Q: What does ML-r²SCAN give for Sn5P4S (#87)?
A: The bulk modulus is 71 GPa.

Task: estimate the ML-r2SCAN+rVV10 result for Al2Te5 (#87).
Answer: bulk modulus 25 GPa

Q: What does ML-r²SCAN give for Y3Mg5 (#63)?
A: The bulk modulus is 42 GPa.

Task: estimate the ML-r²SCAN result for Y2OsRhCo (#44).
Answer: bulk modulus 127 GPa